Estimates only: a machine-learned model predicted what each named method would give, and no value below is a calculation or measurement. Some random noise has been added.

With the ML-predicted r2SCAN functional, the segregation energy (final minus initial energy as the dopant leaves the semiconductor interior for the best interface site) for PtSi on Ge(111) with an extra Pd atom between lattice sites at the interface (remark: an idealized interface) works out to about -1.50 eV.
Result for an interface holding a sheet density of 9.7e14 S atoms per cm² between Pd(111) and BeAl2O4(100) (olivine structure) (remark: not checked against measurements), ML-predicted r2SCAN level, work of separation (relaxed separated slabs minus the joined interface, per unit area, with the impurity on its preferred side): 0.5 J/m².
Note on Cu2O with Li occupying one Cu site sitting right next to one H atom in an interstitial position: association energy (energy released on pairing, with all species neutral) with ML-predicted HSE06 is 1.48 eV.
The predicted neutral-pair binding energy (positive when the pair is more stable than its separate neutral parts) for a single O vacancy directly beside an extra Ti atom between lattice sites in La2O3 (P-3m1), using ML-predicted HSE06, is 1.6 eV.
ML-predicted r2SCAN+rVV10 predicts the impurity-modified work of separation for CuPd(110) in contact with YF3(001) (β-YF3 structure) across an interface containing 0.43 ML of Mg (remark: this method failed a lab check: a work of adhesion's change between two substrates) to be 1.7 J/m2.
For Ni substituting for W paired with a single Sb atom replacing S at nearest-neighbour distance in monolayer WS2, we find the ML-predicted HSE06 neutral-state binding energy to be 0.9 eV.
